Predictions of a model fitted to DFT for materials that may not exist

| Compound | Symmetry | Method | ρλ figure of merit along the worst transport axis [×10⁻¹⁶ Ω m²] |
|---|---|---|---|
| CoMn3Rh4O12 | Pm | ML-r2SCAN | 116 |
| RhIrB2 | I-4 | ML-r2SCAN | 24 |
| Sc₃NiCoBa | Pmma | ML-r2SCAN | 68 |
| Y2Ni2Sc2P3 | I-4m2 | ML-r2SCAN | 54 |
| Zn₆Zr₂Sc | R3̄m | ML-r2SCAN | 19 |
| BiCa₃P₂ | P3̄m1 | ML-r2SCAN | 210 |
| CuMoP₂ | P6₃/mmc | ML-r2SCAN | 19 |
| Ga₁₀Cr₄MnZr₂Dy | I4/mmm | ML-r2SCAN | 50 |